Read every value below as a machine-learned estimate of what the stated method would give, not as a calculation or measurement. Some random noise has been added.

Based on ML-estimated r²SCAN, the best-site segregation energy (interface minus semiconductor interior) for an interstitial N atom at the interface that SiGe(001) forms with Gd (remark: an idealized interface) is estimated at about -4.9 eV.
Based on ML-estimated r²SCAN, the segregation energy per atom (most stable interface position minus a position inside the semiconductor) for an extra Zr atom between lattice sites at the Si(110) face beneath a layer of La (remark: an idealized interface) is estimated at -2.29 eV.
With exchange and correlation described by ML-estimated r²SCAN, the interfacial segregation energy (energy at the preferred interface site, taking the semiconductor interior as zero) for the In-on-Ge substitution at the boundary between Ge(110) and a film of Be (remark: an idealized interface) is -0.9 eV.
In ML-estimated r²SCAN, the segregation energy (negative when the best interface site is more stable than a site inside the semiconductor) associated with one Au atom in an interstitial position at the plane of contact between ScNi (relaxed from COD 1523178) and Si(001) (remark: an idealized interface) is about -3.32 eV.
The ML-estimated r²SCAN dopant segregation energy (positive if the dopant prefers the semiconductor interior to every interface site) for the Sr/Si(111) interface with a substitutional Ge atom (remark: an idealized interface) is -0.3 eV.
Our ML-estimated r²SCAN estimate of the segregation energy (best interface site versus semiconductor bulk, negative values favour pile-up) for substitutional In at the interface that Si(001) forms with Y5Ge3 (remark: an idealized interface) is about -1.8 eV.
System: the Hf_i defect at the interface of Ge(111) with an overlayer of CoSi (remark: an idealized interface); functional: ML-estimated r²SCAN; segregation energy: -2.5 eV.
ML-estimated r²SCAN | an interstitial Zn atom at an interface site in the Na (bcc)/SiGe(110) stack (remark: an idealized interface) | segregation energy (negative when the best interface site is more stable than a site inside the semiconductor) | about -1.7 eV
